Approximate values: calculated results with some random noise added.

Within the approximate r²SCAN approximation, the E(d = 5.44 Å) − E(nearest pair) for q = -1 (lowest found) for a vacancy–bromine defect pair (V(Cd)–Br(Te)) in sphalerite-type CdTe takes the value about 0.50 eV.
We report the approximate r²SCAN dopant segregation energy (interface minus Si bulk) for Pb in place of Si at the interface of GaP on Si(001) (0.84×10¹⁴ per cm²) as about -0.07 eV.
Approximate HSE06 predicts the E_b (positive if bound) for neutral defects for a zirconium–nitrogen defect pair (Zr(Al)–N(O)) in sapphire (Al2O3) to be 3.71 eV.
Approximate r²SCAN puts the relative energy E_rel at the antimony site in the 1st atomic plane of GaSb (main interface site taken as zero) for Bi_Sb at the InAs/GaSb(001) interface (1.33 x 10^14 cm^-2) at 0.0 eV.
